At the ML-DFT-r2SCAN level, SrMoIr3Pb3O14(0001) (R-3m) shows a surface formation energy of 1.0 J/m2. According to an ML model of the study of a defect (r2SCAN, against HSE06's band edges), a silicon dopant on a gallium site in GaP (gallium phosphide) (P63mc) (remark: further charges may be stable) has a defect formation energy at mid-gap under the most favorable growth conditions of 0.3 eV. At the ML model of a dielectric-dependent hybrid + SOC level, the KTa0.25Sb0.75O3/NaSbO3 heterojunction (substrate: BaSnO3(001)) (remark: this method failed a lab check) shows a conduction-band edge of NaSbO3 above that of KTa0.25Sb0.75O3 of -0.3 eV. At the ML-DFT-HSE06 level, Ba2IrPdP2 (P-3m1) shows a predicted band gap of 0.0 eV. At the ML-r2SCAN+rVV10 level, C19H13N3 (P-1) shows an electron band mass of 5 m₀. According to ML-r2SCAN+rVV10 with HSE06 band edges, I41/a SrWO4(101) on 4H SiC(0001)A has a valence-band edge of SrWO4 above that of SiC of -3.8 eV. At the ML-r2SCAN+U level, one uranium and one boron atom with their lattice sites swapped in YbU(BO3)2 (R-3) (charge: 0) shows a defect formation energy E_form of a closely spaced antisite pair of 4.0 eV. According to ML-DFT-r2SCAN, ZrSn(GaO3)2 (R-3) has an electron band mass of 0.8 m₀. At the ML-DFT-r2SCAN level, ReRu2Ir5 (P4/mmm) shows a shear modulus of elasticity of 241 GPa. At the ML-r2SCAN+rVV10 level, the neutral aluminum vacancy in K-Pd-Al compound K2Pd2Al (C2/c) (under aluminum-rich conditions) shows an E_form of 2.2 eV. According to ML-DFT-r2SCAN, Ba2La3Lu5HgPd13 (P4/mmm) has a ΔEf of -0.8 eV atom⁻¹. At the ML-r2SCAN with hybrid band edges level, the amorphous Ta0.9Tm0.1O2.4–GaN interface (remark: a learned potential made the glass; this method failed a lab check; 4f levels left out) shows a conduction band discontinuity (Ta0.9Tm0.1O2.4 relative to GaN) of 1.3 eV.